Surrogate-model predictions

{"formula": "cubic Y2O3", "sg": "Ia-3", "case": "nearest-neighbour configuration of the Ta_Y substitutional defect and Ag substituting for Y", "xc": "ML-estimated HSE06", "remark": "shallow levels aren't counted", "energy of the +2/+1 transition above the valence band top [eV]": 0.78}
{"formula": "rutile SnO2", "case": "nearest-neighbor pair of Na in place of one Sn atom and Al at a Sn site", "xc": "ML-predicted HSE06", "remark": "shallow levels aren't counted", "transition level above valence band (0/-1) [eV]": 0.93}
{"formula": "wurtzite AlN", "sg": "P63mc", "case": "In on Al's site next to a vacancy of Al", "xc": "ML-estimated HSE06", "remark": "shallow levels aren't counted", "-1/-2 charge-state transition energy above the VBM [eV]": 2.43}
{"formula": "wurtzite BeO", "sg": "P63mc", "case": "Si on the Be site paired with substitutional Si on the Be sublattice", "xc": "ML-estimated HSE06", "remark": "shallow levels aren't counted", "transition level above valence band (+2/0) [eV]": 6.2}
{"formula": "hexagonal La2O3", "case": "extra La atom between lattice sites as a nearest neighbour of Na substituting for La", "xc": "ML-predicted HSE06", "remark": "shallow levels aren't counted", "(+1/-1) level measured from the valence band maximum [eV]": 4.71}
{"formula": "SiGe, ordered as zinc blende (the real alloy is random)", "case": "Ca on the Si site beside an Ag_Si substitution", "xc": "ML-estimated HSE06", "remark": "shallow levels aren't counted", "transition level above valence band (-2/-3) [eV]": 0.97}
{"formula": "wurtzite GaN", "case": "F on the N sublattice in the first coordination shell of an extra Co atom between lattice sites", "xc": "estimated HSE06", "remark": "shallow levels aren't counted", "transition level above valence band (+3/+1) [eV]": 1.76}
{"formula": "silicon", "case": "substitutional Ag on the Si site in the first coordination shell of the C_i defect", "xc": "ML-HSE06", "remark": "shallow levels aren't counted", "0/-1 level relative to the VBM [eV]": 0.63}
{"formula": "Hf0.5Zr0.5O2 in hafnia's polar orthorhombic form, with Hf and Zr in alternate (001) planes", "case": "Ca on Hf's site next to Ti on Hf's site", "xc": "estimated HSE06", "remark": "shallow levels aren't counted", "transition level above valence band (0/-2) [eV]": 1.23}
{"formula": "2H-MoS2", "sg": "P63/mmc", "case": "Y_Mo substitutional defect immediately neighbouring Nb on the Mo sublattice", "xc": "estimated HSE06", "remark": "shallow levels aren't counted", "-2/-3 charge-state transition energy above the VBM [eV]": 1.04}
{"formula": "hafnon, HfSiO4", "case": "complex of an Al_Si substitution and Re at a Hf site", "xc": "ML-HSE06", "remark": "shallow levels aren't counted", "transition level above valence band (-3/-4) [eV]": 6.91}
{"formula": "zinc-blende GaAs", "case": "nearest-neighbour pair of substitutional In on the Ga site and the C interstitial", "xc": "ML-HSE06", "remark": "shallow levels aren't counted", "E(0/-1) − E_VBM [eV]": 1.1}
{"formula": "sapphire (Al2O3)", "case": "Sb_Al-Be_i complex", "xc": "surrogate HSE06", "remark": "shallow levels aren't counted", "transition level above valence band (+4/+2) [eV]": 3.45}
{"formula": "BN", "sg": "F-43m", "case": "sodium substituting for boron paired with a vacancy on the boron site", "xc": "ML-HSE06", "remark": "shallow levels aren't counted", "energy of the 0/-1 transition above the valence band top [eV]": 1.88}
{"formula": "3C-SiC", "sg": "F-43m", "case": "one F atom in an interstitial position paired with K on the Si sublattice at nearest-neighbour distance", "xc": "ML-HSE06", "remark": "shallow levels aren't counted", "position of the -1/-2 level above the VBM [eV]": 1.3}
{"formula": "InGaZnO4", "sg": "P2/m", "case": "N replacing an O atom beside Ca substituting for Ga, an ordered alloy", "xc": "estimated HSE06", "remark": "shallow levels aren't counted", "-1/-2 level relative to the VBM [eV]": 2.77}
{"formula": "diamond", "case": "nearest-neighbour pair of one B atom in place of a host C atom and Ga substituting for C", "xc": "surrogate HSE06", "remark": "shallow levels aren't counted", "thermodynamic +1/0 level above the valence band [eV]": 0.13}
{"formula": "bixbyite In2O3", "sg": "Ia-3", "case": "complex of iodine substituting for oxygen and a hydrogen atom at an interstitial site", "xc": "surrogate HSE06", "remark": "shallow levels aren't counted", "(+4/+2) level measured from the valence band maximum [eV]": 0.28}
{"formula": "monoclinic Ga2O3", "case": "substitutional Ta on the Ga sublattice paired with a F_i interstitial", "xc": "ML-HSE06", "remark": "shallow levels aren't counted", "energy of the +1/0 transition above the valence band top [eV]": 3.72}
{"formula": "wurtzite ZnO", "sg": "P63mc", "case": "F substituting for O directly beside the Hf_Zn substitutional defect", "xc": "ML-HSE06", "remark": "shallow levels aren't counted", "transition level for +3/+1 relative to the VBM [eV]": 2.32}
{"formula": "ZrSiO4", "sg": "I41/amd", "case": "V_Si-V_Zr pair", "xc": "ML-HSE06", "remark": "shallow levels aren't counted", "transition level for +1/0 relative to the VBM [eV]": 0.93}
{"formula": "bulk 2H-WSe2", "case": "nearest-neighbor pair of Zr substituting for W and Sr in place of one W atom", "xc": "ML-estimated HSE06", "remark": "shallow levels aren't counted", "0/-1 ionization level above the VBM [eV]": 0.27}
{"formula": "2H-WS2", "sg": "P63/mmc", "case": "first-neighbour pair formed by Cu on the W sublattice and a single Fe interstitial", "xc": "surrogate HSE06", "remark": "shallow levels aren't counted", "transition level above valence band (0/-1) [eV]": 0.41}
{"formula": "α-quartz SiO2", "case": "S on O's site next to Zn on Si's site", "xc": "estimated HSE06", "remark": "shallow levels aren't counted", "thermodynamic charge transition level (+3/+2) from the valence band [eV]": 0.56}
{"formula": "sphalerite ZnSe", "case": "Lu on Zn's site next to interstitial H", "xc": "surrogate HSE06", "remark": "shallow levels aren't counted", "transition level above valence band (+2/0) [eV]": 1.17}
{"formula": "rutile TiO2", "sg": "P42/mnm", "case": "1NN complex of Ga at a site normally held by Ti with substitutional Sc on the Ti site", "xc": "ML-predicted HSE06", "remark": "shallow levels aren't counted", "+1/0 charge-state transition energy above the VBM [eV]": 0.27}
{"formula": "monoclinic HfO2", "case": "nearest-neighbor pair of a H_i interstitial and a Zr atom occupying a Hf site", "xc": "ML-estimated HSE06", "remark": "shallow levels aren't counted", "+1/-1 level relative to the VBM [eV]": 4}
{"formula": "zinc-blende InP", "case": "nearest-neighbour pair of the Cl interstitial and W at a site normally held by In", "xc": "ML-predicted HSE06", "remark": "shallow levels aren't counted", "transition level above valence band (+1/0) [eV]": 0.85}